A neutral O vacancy in Bi2(SO4)3 (space group R-3c) (O-rich) was studied in ML-r²SCAN, where its formation enthalpy equals 2.51 eV. A neutral Sc vacancy defect in orthorhombic Pd$_{3}$Sc$_{2}$Si$_{2}$ (space group Pbam, No. 55) (in the scandium-rich limit) was studied in ML-r²SCAN, where its formation enthalpy equals 3.42 eV. A neutral O vacancy defect in orthorhombic LuScO$_{3}$ (space group Pnma, No. 62) (in the oxygen-rich limit) was studied in ML-r²SCAN, where its formation enthalpy equals 7.02 eV. A neutral Nb vacancy in Nb5Si3B (space group P63/mcm) (Nb-rich) was studied in ML-r²SCAN, where its formation enthalpy equals 2.56 eV. A neutral Pb vacancy in Sr2Pb3 (space group P4/mbm) (Pb-rich) was studied in ML-r²SCAN, where its formation enthalpy equals 0.80 eV. A neutral H vacancy defect in monoclinic C$_{2}$H$_{6}$ClAgN$_{7}$ (space group P2$_{1}$/c, No. 14) (in the hydrogen-rich limit) was studied in ML-r2SCAN+rVV10, where its formation enthalpy equals 1.49 eV. A neutral N vacancy defect in trigonal Mg$_{2}$LaN$_{2}$ (space group P-3m1, No. 164) (in the nitrogen-rich limit) was studied in ML-r²SCAN, where its formation enthalpy equals 3.73 eV. A neutral Pd vacancy defect in tetragonal CuPd$_{2}$Zr$_{3}$ (space group P4/mmm, No. 123) (in the palladium-rich limit) was studied in ML-r²SCAN, where its formation enthalpy equals 2.23 eV.